Estimates, from a fitted model

# ML-estimated band gap [eV]; ML-estimated bulk modulus [GPa]; ML-estimated high-frequency permittivity; ML-estimated highest phonon frequency [cm⁻¹]
CsScTe₀.₃₂Se₁.₆₈O₆ [Pnma]: 4.62 34.8 3.26 859
Eu₂Sn₂S₅: 1.25 46.8 7.9 307
Ba6Tl2PbS8Cl6: 2.32 31.0 4.29 390
CoS3Zr: 0.83 61 11.2 362
Ga₂GePbS₆ [R3]: 2.48 34.5 6.5 442
Mg2Co2Cl2H12O15: 3.91 35.2 2.57 3078
TaTlSe₂O₇: 4.12 33.8 4.10 930
Be₃As₂: 1.33 83 9.3 602